Predictions of a model fitted to DFT for possibly hypothetical materials:

## Ba2SbSnSe5 (space group Cmc2_1)
ML-r²SCAN+rVV10 results
cohesive energy including spin-orbit coupling: 3.91 eV/atom

## Y2ZnIn (space group P21/m)
ML-r²SCAN results
single-crystal elastic constant C11: 106 GPa

## MnPdSb6 (space group Pn-3)
ML-r²SCAN+rVV10 results
theoretical density: 7.21 g/cm3

## Ti4ZnSiC2 (space group P-6m2)
ML-r²SCAN results
unscreened Drude plasma energy: 3.63 eV

## SrNi2Sn (space group R-3m)
ML-r²SCAN results
reflectivity at 633 nm: 47.8 %

## Sr2TeSe (space group P4/mmm)
ML-r²SCAN+rVV10 results
formation energy with SOC: -2.18 eV/atom

## CaAgPO4 (space group Cmcm)
ML-r²SCAN results
dE_g/dP: 18 meV/GPa

## EuHg4P12Bi (space group P-6)
ML-r²SCAN+rVV10 results
total density of states (TDOS) at E_F: 0.164 per eV per atom

## Ruddlesden–Popper KLaTiO4
ML-r²SCAN results
band center of the strongest IR absorption: 277 cm^-1

## MgHf2N (space group R3m)
ML-r²SCAN results
reflectivity at 633 nm: 50.9 %

## Cu16ZnGa6TiB8S32 (space group P-4)
ML-r²SCANh results
estimated band gap including spin-orbit coupling: 1.79 eV

## La4Bi3S (space group Cmmm)
ML-r²SCAN+rVV10 results
imaginary part of the interband dielectric function at 3 eV: 10.9

## BaAl4Se7 (space group Pc)
ML-r²SCAN+rVV10 shifted to the HSE06 gap results
Abbe coefficient: 17.0

## Pd3Pt2Al4 (space group C2/m)
ML-r²SCAN results
visible light transmission (VLT) through a 10 nm film: 42.3 %

## La2Ce4O11(100) surface (space group C2/m)
ML-r²SCAN results
estimated surface gap: 2.16 eV

## C15H10BrClO3S (space group P-1)
ML-r²SCAN+rVV10 shifted to the HSE06 gap results
photon energy hν at the 1 per micron onset of direct absorption: 4.28 eV

## NaMnSb (space group P4/nmm)
ML-r²SCAN shifted to the HSE06 gap results
index of refraction along c at a wavelength of 589 nm: 3.58

## Ti3O3N2 (space group R-3)
ML-r²SCAN results
electron DOS effective mass: 3.7 mₑ

## Hf2(CN2)N2 (space group P-3m1)
ML-r²SCAN shifted to the HSE06 gap results
Abbe coefficient: 22.7

## K3Rb2B24AtH24 (space group P-1)
ML-r²SCAN shifted to the HSE06 gap + spin-orbit coupling results
zero-frequency electronic refractive index: 1.75

## Cs2RbLuTl6Cl18 (space group Pm)
ML-HSE06 results
estimated direct band gap: 2.43 eV

## Cs2KLiIn4I8 (space group C2)
ML-r²SCAN+rVV10 shifted to the HSE06 gap results
photon energy hν at the 1 per micron onset of direct absorption: 2.81 eV

## LiZn2Cd2GaHg4Br20 (space group Fmmm)
ML-r²SCAN shifted to the HSE06 gap + spin-orbit coupling results
zero-frequency electronic refractive index: 2.05

## LaSiPdGe2 (space group I-4m2)
ML-r²SCAN results
average volume per atom: 19.5 Å^3/atom

## ZnInGaO4 (space group R3m), H at the O position (HO), at the allowed chemical potentials that minimize its formation energy
ML-r²SCAN with HSE06 band edges results
remark: further charges may be stable
formation energy in the +1 charge state with the Fermi level at the valence band maximum: -1.57 eV

## Ta2GeV12S24 (space group Imm2)
ML-r²SCAN results
E: 117 GPa

## PbV2O6 (space group C2/c)
ML-r²SCAN results
electron polaron binding energy: 263 meV

## Mg3Mo2N6 (space group Imm2)
ML-r²SCAN results
maximum shear piezoelectric charge constant: 40 pC/N

## Ba2Rh3O9 (space group I23), neutral Rh vacancy defect (VRh), Rh-rich growth conditions
ML-r²SCAN results
ΔM_tot: 2.22 Bohr magnetons

## Zr6PtGa (space group P4/mmm)
ML-r²SCAN results
estimated band gap including spin-orbit coupling: 0.00 eV

## RbSrF3 (space group Pnma)
ML-HSE06 results
average volume per atom: 21.5 Å^3/atom

## Ba4Mg3Sn2 (space group C2/m)
ML-r²SCAN results
transverse wave speed c_T: 1.86 km/s